LuTaO4 in C2/c | ML-HSE06 hybrid DFT | estimated band gap: 5.80 eV
sodium yttrium chloride Na₃YCl₆ in P2₁/c | ML-HSE06 hybrid DFT | estimated band gap: 6.63 eV
magnesium gallium arsenide Mg₃GaAs₃ in Pnma | ML-HSE06 hybrid DFT | estimated band gap: 0.98 eV
BaSr3Ca4Zn4Se12 in P-4n2 | ML-DD-RSH-CAM with spin-orbit coupling | estimated band gap: 2.97 eV
RuC₄H₆S₄ in C2/m | ML-HSE06 hybrid DFT | estimated band gap: 2.19 eV
Sn₂Sb₆Pd₈Au₃Se₄ in Pm | ML-HSE06 hybrid DFT | estimated band gap: 0.00 eV
Cs2SnP2Se6 in P21/c | ML-HSE06 hybrid DFT | estimated band gap: 2.35 eV
Ca2RuTaC in P4/mmm | ML-HSE06 hybrid DFT | estimated band gap: 0.00 eV
Ga7CoSb9 in F-43m | ML-HSE06 with spin-orbit coupling | estimated band gap: 0.00 eV
strontium silver scandium oxide Sr₂AgScO₄ in P4/mmm | ML-GW (G₀W₀@r2SCAN) | estimated band gap: 3.67 eV
Bi₂Y₃Ac₄K₆Cs₃S₁₈ in C2/m | ML-HSE06 hybrid DFT | estimated band gap: 3.21 eV
strontium magnesium zinc nitride SrMgZnN₂ in P3m1 | ML-HSE06 hybrid DFT | estimated band gap: 2.11 eV
strontium palladium selenide Sr₄PdSe₃ in Cmcm | ML-HSE06 hybrid DFT | estimated band gap: 0.77 eV
Ga₂GeSe₄ in P3̄m1 | ML-HSE06 hybrid DFT | estimated band gap: 0.93 eV
Al₅Lu₃O₁₂ garnet | ML-G0W0 with spin-orbit coupling | estimated band gap: 7.63 eV
titanium vanadium tungsten oxide Ti₂V₂WO₁₂ in Pbcn | ML-HSE06 hybrid DFT | estimated band gap: 3.62 eV
AlSrGeCl in P3m1 | ML-G0W0 with spin-orbit coupling | estimated band gap: 1.30 eV
SrCa3B8Te4Se12 in R-3 | ML-HSE06 hybrid DFT | estimated band gap: 2.83 eV
strontium gold oxide SrAu₂O₂ in P3̄m1 | ML-HSE06 hybrid DFT | estimated band gap: 1.93 eV
Ga₄CdNpSi₂I₂₂ in P3̄1m | ML-HSE06 hybrid DFT | estimated band gap: 1.58 eV
NaMg₆AlGe₃S₁₄HF in P1̄ | ML-HSE06 hybrid DFT | estimated band gap: 3.63 eV
Ga₃AgP₂S₂ in P4̄m2 | ML-DD-r2SCANH with spin-orbit coupling | estimated band gap: 2.09 eV
ZnZrB4Th16N16 in P-3m1 | ML-HSE06 hybrid DFT | estimated band gap: 0.00 eV
Sr₂ZnBi₂ intermetallic in Cmc2₁ | ML-HSE06 hybrid DFT | estimated band gap: 0.27 eV
actinium copper oxide Ac₂CuO₄ in Cmce | ML-GW (G₀W₀@r2SCAN) | estimated band gap: 2.05 eV
ordered Ta₀.₂₅Nb₀.₇₅PrO₄ in P4̄m2 | ML-HSE06 hybrid DFT (remark: 4f levels left out) | estimated band gap: 5.14 eV
CaTl2Co3S6 in Cm | ML-HSE06 hybrid DFT | estimated band gap: 1.50 eV
thallium gallium antimonide Tl₃GaSb₄ in Cm | ML-HSE06 hybrid DFT | estimated band gap: 0.00 eV
thallium silver nickel fluoride Tl₃Ag₂NiF₉ in P3̄m1 | ML-HSE06 hybrid DFT | estimated band gap: 1.43 eV
C4H20MnNb4Te2 in C2/c | ML-HSE06 hybrid DFT | estimated band gap: 1.42 eV
Au₂SiS₃ in Cmc2₁ | ML-QSGW | estimated band gap: 2.99 eV
copper cobalt germanide CuCo₃Ge₈ in R3̄ | ML-HSE06 hybrid DFT | estimated band gap: 0.00 eV